Estimates from a network trained on simulations for real and hypothetical materials (not first-principles results).

bilayer As3Te4 / ML-r2SCAN+rVV10 (remark: this method failed a lab check) / ideal work of separation 0.363 J/m2
SiBr$_{4}$O$_{12}$ in bilayer form / ML-r2SCAN+rVV10 (remark: this method failed a lab check) / ideal work of separation 0.358 J/m2